ML estimates for real and hypothetical materials

formula & symmetry & system & functional & result \\
\hline
BaLa2O4 & Fd-3m, no. 227 & at T = 300 K & ML-r2SCAN & isotopically pure lattice thermal conductivity 7.1 W/(m K) \\
Mg2VO3 & R-3m & - & ML-r2SCAN & mean lattice thermal conductivity with one isotope of each element at 300 K by the Boltzmann equation in r2SCAN 34 W/(m K) \\
ZnTcO3 & Pca2_1, no. 29 & at T = 300 K & ML-r2SCAN & isotopically pure lattice thermal conductivity 3.5 W/(m K) \\
Ba5As4 & Cmce, no. 64 & at T = 300 K & ML-r²SCAN+rVV10 & isotopically pure lattice thermal conductivity 0.98 W/(m K) \\
SrSm2NiO5 & P-1, no. 2 & at T = 300 K & ML-r²SCAN+U & isotopically pure lattice thermal conductivity 2.25 W/(m K) \\
TaAg3Po4 & P-43m, no. 215 & - & ML-r²SCAN+rVV10 & mean lattice thermal conductivity with one isotope of each element at 300 K by the Boltzmann equation in r2SCAN 1.35 W/(m K) \\
BaCa2P2 & R32, no. 155 & - & ML-r²SCAN+rVV10 & mean lattice thermal conductivity with one isotope of each element at 300 K by the Boltzmann equation in r2SCAN 2.83 W/(m K) \\
Mg4ZrN4 & I4/mmm, no. 139 & at T = 300 K & ML-r2SCAN & isotopically pure lattice thermal conductivity 9.6 W/(m K) \\
Rb2LaTlZnS5 & P4/nmm & at 300 K & ML-r²SCAN+rVV10 & isotopically pure lattice thermal conductivity 1.16 W/(m K) \\
YScSb2O7 & P2_1/m, no. 11 & at T = 300 K & ML-r²SCAN+U & isotopically pure lattice thermal conductivity 3.19 W/(m K) \\
Na2Li2C2O5 & Cmcm, no. 63 & at T = 300 K & ML-r2SCAN & isotopically pure lattice thermal conductivity 1.88 W/(m K) \\
CaB2O4-IV & - & at T = 300 K & ML-r²SCAN+U & isotopically pure lattice thermal conductivity 2.67 W/(m K) \\
SrGeOS & Pbcm, no. 57 & at T = 300 K & ML-r2SCAN & isotopically pure lattice thermal conductivity 4.5 W/(m K) \\
CsCuZnHfS4 & Ama2, no. 40 & temperature: 300 & ML-r²SCAN+rVV10 & mean lattice thermal conductivity with one isotope of each element at 300 K by the Boltzmann equation in r2SCAN 0.98 W/(m K) \\
La2Y3Sc3Te6S6 & Cc & at 300 K & ML-r²SCAN+rVV10 & isotopically pure lattice thermal conductivity 1.30 W/(m K) \\
YPTeS3 & Imma & - & ML-r²SCAN+rVV10 & mean lattice thermal conductivity with one isotope of each element at 300 K by the Boltzmann equation in r2SCAN 1.52 W/(m K) \\
Cu2FeSc3O7 & R3m & at 300 K & ML-r²SCAN+U & isotopically pure lattice thermal conductivity 10.6 W/(m K) \\
Ca3BN3 & P4/mmm, no. 123 & - & ML-r2SCAN & mean lattice thermal conductivity with one isotope of each element at 300 K by the Boltzmann equation in r2SCAN 9.6 W/(m K) \\
PbHgZn5In8Se20 & I-4, no. 82 & temperature: 300 & ML-r²SCAN+rVV10 & mean lattice thermal conductivity with one isotope of each element at 300 K by the Boltzmann equation in r2SCAN 1.78 W/(m K) \\
RaCa7W7MoO32 & P1, no. 1 & - & ML-r2SCAN & mean lattice thermal conductivity with one isotope of each element at 300 K by the Boltzmann equation in r2SCAN 1.30 W/(m K) \\
K4Zn7Ge6Sb10 & R3m, no. 160 & - & ML-r2SCAN & mean lattice thermal conductivity with one isotope of each element at 300 K by the Boltzmann equation in r2SCAN 0.96 W/(m K) \\
Na3OBr & Pm-3m & - & ML-r2SCAN & mean lattice thermal conductivity with one isotope of each element at 300 K by the Boltzmann equation in r2SCAN 2.18 W/(m K) \\
KNH2SO3 & Pbcm, no. 57 & - & ML-r2SCAN & mean lattice thermal conductivity with one isotope of each element at 300 K by the Boltzmann equation in r2SCAN 1.11 W/(m K) \\
Au2InAlSe4 & P2/m & temperature: 300 & ML-r2SCAN & mean lattice thermal conductivity with one isotope of each element at 300 K by the Boltzmann equation in r2SCAN 3.3 W/(m K) \\
CsSb3O8 & P-3m1 & - & ML-r2SCAN & mean lattice thermal conductivity with one isotope of each element at 300 K by the Boltzmann equation in r2SCAN 4.4 W/(m K) \\
YAgZnAs2 & P3m1, no. 156 & - & ML-r2SCAN & mean lattice thermal conductivity with one isotope of each element at 300 K by the Boltzmann equation in r2SCAN 1.55 W/(m K) \\
Nd(WO4)(OH) & P2_1/c, no. 14 & at T = 300 K & ML-r2SCAN & isotopically pure lattice thermal conductivity 2.55 W/(m K) \\
LiCdAlF6 & P-6c2, no. 188 & at T = 300 K & ML-r²SCAN+rVV10 & isotopically pure lattice thermal conductivity 3.6 W/(m K) \\
HfZrBi6Se13 & P3m1, no. 156 & at T = 300 K & ML-r²SCAN+rVV10 & isotopically pure lattice thermal conductivity 1.75 W/(m K) \\
RbAuO2 & P2_1/c, no. 14 & - & ML-r2SCAN & mean lattice thermal conductivity with one isotope of each element at 300 K by the Boltzmann equation in r2SCAN 3.3 W/(m K) \\
Na2GaGeTe3S & P2_1/c, no. 14 & at T = 300 K & ML-r2SCAN & isotopically pure lattice thermal conductivity 0.51 W/(m K) \\
CaCu5O6 & C2/m, no. 12 & - & ML-r2SCAN & mean lattice thermal conductivity with one isotope of each element at 300 K by the Boltzmann equation in r2SCAN 8.2 W/(m K) \\